Predictions of a model fitted to DFT for real and hypothetical materials:

Hf4TaC5 (space group R-3m), (0001) surface; ML-r²SCAN; directionally averaged tensile surface stress -2.05 N/m
Sr₂Ag(PO₄)₂(001) slab (space group C2/m); ML-r²SCAN; directionally averaged tensile surface stress 0.83 N/m
YInW₂O₈(10-12) slab (space group P-3m1); ML-r2SCAN+U; directionally averaged tensile surface stress 0.25 N/m
ZrCo2Si2 (space group I4/mmm), (103) surface; ML-r²SCAN; directionally averaged tensile surface stress 0.60 N/m
C14H34N12O12S4 (space group P-1), (100) surface; ML-r2SCAN+rVV10; directionally averaged tensile surface stress 0.14 N/m
Ca₂CoB₆O₁₂(100) slab (space group P1); ML-r2SCAN+U; directionally averaged tensile surface stress 0.87 N/m
HoNiIn₂(100) slab (space group Cmcm); ML-r²SCAN; directionally averaged tensile surface stress 1.73 N/m
MgPd7Se2 (space group I4/mmm), (101) surface; ML-r²SCAN; directionally averaged tensile surface stress 0.78 N/m
HfSc₇Te₈(112) slab (space group I-4m2); ML-r²SCAN; directionally averaged tensile surface stress 1.29 N/m
RhZn(201) slab (space group C2/m); ML-r²SCAN; directionally averaged tensile surface stress 2.58 N/m
La3Ge2S8I (space group C2/c), (20-1) surface; ML-r²SCAN; directionally averaged tensile surface stress 0.57 N/m
ErIrSi(100) slab (space group Pnma); ML-r²SCAN; directionally averaged tensile surface stress 2.09 N/m
SrMg₂Si₂(101) slab (space group I4/mmm); ML-r²SCAN; directionally averaged tensile surface stress 0.61 N/m
Na4WO5 (space group I4/m), (001) surface; ML-r²SCAN; directionally averaged tensile surface stress 0.90 N/m
La₄NbCr₂(02-21) slab (space group R-3); ML-r²SCAN; directionally averaged tensile surface stress 0.61 N/m
SrCaGe(001) slab (space group Pnma); ML-r²SCAN; directionally averaged tensile surface stress 0.36 N/m
Ra₂SrWO₆(100) slab (space group I4/m); ML-r²SCAN; directionally averaged tensile surface stress 0.36 N/m
Y2Si2Se7 (space group Pnma), (210) surface; ML-r²SCAN; directionally averaged tensile surface stress 0.33 N/m
ScVO₂(PuO₃)₂(010) slab (space group P2₁/c); ML-r²SCAN; directionally averaged tensile surface stress 0.95 N/m
Ti3Ru3C (space group Fd-3m), (100) surface; ML-r²SCAN; directionally averaged tensile surface stress 1.98 N/m
barium metatantalate (BaTa₂O₆) (space group Pbcn), (131) face; ML-r²SCAN; directionally averaged tensile surface stress 1.30 N/m
RhPt(01-12) slab (space group R-3m); ML-r²SCAN; directionally averaged tensile surface stress 3.26 N/m
Au₂(O₂)F₆(11-2) slab (space group C2); ML-r2SCAN+rVV10; directionally averaged tensile surface stress 0.17 N/m
AcPdBi (space group F-43m), (110) surface; ML-r2SCAN+rVV10; directionally averaged tensile surface stress 1.00 N/m
Ti₉TlP₉S₅(011) slab (space group Pmmm); ML-r²SCAN; directionally averaged tensile surface stress 0.39 N/m
ZnMo₆S₈(001) slab (space group I4/mmm); ML-r²SCAN; directionally averaged tensile surface stress -0.20 N/m
Co₃Zn₄(11-20) slab (space group P-3m1); ML-r²SCAN; directionally averaged tensile surface stress 1.98 N/m
RuRhAs (space group Pnma), (100) surface; ML-r²SCAN; directionally averaged tensile surface stress 0.45 N/m
AgInO(SeO₄) (space group C2/c), (100) face; ML-r²SCAN; directionally averaged tensile surface stress 1.05 N/m
indium bismuthide (InBi) (space group I4/m), (121) face; ML-r2SCAN+rVV10; directionally averaged tensile surface stress 0.37 N/m
BaBi₃O₄SeI(001) slab (space group Cmm2); ML-r²SCAN; directionally averaged tensile surface stress -0.01 N/m
InZn(011) slab (space group Pnma); ML-r²SCAN; directionally averaged tensile surface stress 0.73 N/m